Estimated by a model fitted to DFT

With ML-predicted DFT-HSE06, we obtain for In on Si's site next to interstitial N in beta-Si3N4 in P63/m an E_bind (neutral defects, positive means attraction) of 2.15 eV.
With estimated DFT-HSE06, we obtain for the K-Sn pair (K_i–Sn_Ge) in Ge-I an E_bind (Sn_Ge^0 + K_i^+ → (Sn_Ge-K_i)^+, positive means attraction) of 0.06 eV.
With surrogate DFT-HSE06, we obtain for the Cl-Si pair (Cl_i–Si_B) in cubic BAs in F-43m, no. 216 an E_bind (neutral defects, positive means attraction) of 1.43 eV.
Calculations on the O-Au pair (O_C–Au_Si) in 4H-SiC with surrogate DFT-HSE06 yield an E_bind (neutral defects, positive means attraction) of 5.19 eV.
Calculations on As on O's site next to In on Al's site in alpha-Al2O3 in R-3c with estimated DFT-HSE06 yield an E_bind (As_O^3+ + In_Al^0 → (As_O-In_Al)^3+, positive means attraction) of 0.64 eV.
With surrogate DFT-HSE06, we obtain for the Co-N pair (Co_i–N_O) in baddeleyite-type HfO2 an E_bind (N_O^5+ + Co_i^3+ → (N_O-Co_i)^8+, positive means attraction) of -2.35 eV.
With ML-predicted DFT-HSE06, we obtain for the Fe-vacancy pair (Fe_i–V_C) in diamond (C) an E_bind (V_C^2- + Fe_i^0 → (V_C-Fe_i)^2-, positive means attraction) of 7.31 eV.
Calculations on the Ti-Nb pair (Ti_Ga–Nb_Ga) in wurtzite GaN with ML-predicted DFT-HSE06 yield an E_bind (Fermi energy at the conduction band edge, positive means attraction) of 0.4 eV.
Calculations on interstitial F next to interstitial Na in diamond cubic Si in Fd-3m with ML-estimated DFT-HSE06 yield an E_bind (F_i^- + Na_i^+ → (F_i-Na_i)^0, positive means attraction) of 0.82 eV.
Calculations on the O-Mo pair (O_i–Mo_Y) in cubic Y2O3 with estimated DFT-HSE06 yield an E_bind (neutral defects, positive means attraction) of 3.99 eV.
Calculations on the N-Zn pair (N_i–Zn_Al) in wurtzite AlN with ML-estimated DFT-HSE06 yield an E_bind (Zn_Al^- + N_i^3- → (Zn_Al-N_i)^4-, positive means attraction) of -1.28 eV.
With ML-predicted DFT-HSE06, we obtain for the Zr-Y pair (Zr_Ti–Y_Ti) in anatase TiO2 in I4_1/amd, no. 141 an E_bind (Fermi energy at the conduction band edge, positive means attraction) of -0.09 eV.
Calculations on Mo on Ga's site next to Zn on Ga's site in β-Ga2O3 in C2/m with estimated DFT-HSE06 yield an E_bind (neutral defects, positive means attraction) of 2.68 eV.
Calculations on the vacancy-Se pair (V_O–Se_O) in monoclinic ZrO2 in P2_1/c, no. 14 with ML-predicted DFT-HSE06 yield an E_bind (Se_O^0 + V_O^0 → (Se_O-V_O)^0, positive means attraction) of 0.51 eV.
With ML-estimated DFT-HSE06, we obtain for the K-C pair (K_i–C_i) in zinc-blende InP in F-43m, no. 216 an E_bind (C_i^+ + K_i^+ → (C_i-K_i)^2+, positive means attraction) of 0.08 eV.
With ML-DFT-HSE06, we obtain for the Cu-Ba pair (Cu_Si–Ba_Si) in α-quartz SiO2 in P3_221, no. 154 an E_bind (Ba_Si^2+ + Cu_Si^0 → (Ba_Si-Cu_Si)^2+, positive means attraction) of 2.53 eV.